Estimates, from a fitted model

For each compound: ML-estimated lattice constant a [ångströms]; ML-estimated coefficient of thermal expansion [10⁻⁶/K]; ML-estimated heat of formation [eV per atom]; ML-estimated elastic modulus [GPa]; ML-estimated bulk modulus [GPa]
NiMn$_{2}$Ge$_{2}$S$_{2}$ (space group R-3m, #166): 4.51, 16, -0.51, 94, 73
mercury bromide (HgBr$_{14}$) (space group P3m1, #156): 9.5, 36, -0.14, 11.6, 10
SrNi$_{1.9}$As$_{2}$Pt$_{0.1}$ (space group I4/mmm, #139): 4.12, 18, -0.69, 79, 61
Sr2PrFe3O8 (space group P4/mmm): 3.82, 11, -2.6, 182, 140
KNdMo2O9 (space group P3121): 7.4, 14, -2.5, 59, 49
CeBrN (space group R-3m): 4.15, 16, -2.1, 71, 44
NaH$_{10}$Sb$_{3}$ (space group P6$_{3}$, #173): 7.5, 28, 0.14, 13.7, 8
CrBiSO$_{6}$ (space group P-31c, #163): 5.55, 7.8, -1.7, 120, 90
SmGa$_{3}$Pd$_{2}$ intermetallic (space group P6/mmm, #191): 5.36, 13, -0.79, 140, 110
Ni2BO3Cl (space group R-3c): 6.8, 12, -1.7, 116, 90
Tm$_{2}$Ni$_{0.98}$Co$_{0.8}$In intermetallic (space group P4/mbm, #127): 9.0, 13, -0.49, 111, 90
NbGaZnCo (space group F-43m): 6.5, 12, -0.31, 194, 160
iron tin germanide (FeSn$_{0.9}$Ge$_{0.1}$) (space group P6/mmm, #191): 5.59, 15, -0.06, 142, 90
La1.4Sr0.8Ca0.8Co0.15Mn1.85O7 (space group I4/mmm): 3.97, 11, -2.9, 179, 140
K3TlMo2O8 (space group P-3m1): 6.4, 32, -2.1, 32.1, 29
dysprosium sulfide (DyS$_{3}$) (space group Fm-3m, #225): 6.6, 12, -1.5, 79, 59
CCl3H5N2Sn (space group Pm-3m): 8.1, 28, -0.48, 15.4, 11
potassium tungsten iodide (K$_{2}$WI$_{6}$) (space group Fm-3m, #225): 11.0, 32, -0.8, 15.1, 13
MnCoTeO6 (space group P42nm): 4.77, 7.4, -1.4, 217, 180
P$_{2}$Os$_{2}$Au (space group I4/mmm, #139): 3.81, 7.5, -0.22, 217, 200
manganese rhodium oxide (Mn$_{9}$Rh$_{8}$O$_{24}$) (space group R-3c, #167): 5.69, 7.4, -1.5, 199, 200
NiS$_{1.6}$Se$_{0.4}$ (space group Pa-3, #205): 6.22, 12, -0.42, 134, 90
titanium aluminum tin carbide (Ti$_{2}$Al$_{0.39}$Sn$_{0.61}$C) (space group P6$_{3}$/mmc, #194): 3.11, 9, -0.79, 249, 150
GdMn$_{3}$V$_{3}$Sn$_{6}$ intermetallic (space group P6/mmm, #191): 6.7, 14, -0.25, 144, 90
Sr$_{2}$CuTe$_{0.07}$Mo$_{0.93}$O$_{6}$ (space group I4/m, #87): 5.37, 11, -2.4, 139, 130
Tl5Te2I4Cl5 (space group I4/mcm): 8.7, 32, -0.68, 19.6, 18
Sc$_{2}$C$_{3}$N$_{6}$ (space group R-3c, #167): 6.5, 7.4, -0.76, 88, 72
zirconium hafnium carbide (Zr$_{0.9}$Hf$_{0.1}$C$_{0.82}$) (space group Fm-3m, #225): 6.4, 6.5, -1.1, 353, 200
CaNFe3 (space group Pm-3m): 4.15, 12, -0.34, 188, 130
Pt$_{3}$Sn$_{2}$ intermetallic (space group P6$_{3}$/mmc, #194): 5.06, 10, -0.57, 147, 160
YbNi$_{4}$Sn intermetallic (space group P6/mmm, #191): 6.21, 13, -0.42, 138, 140
scandium iridium selenide (Sc$_{6}$IrSe$_{2}$) (space group P-62m, #189): 7.7, 13, -1.1, 101, 90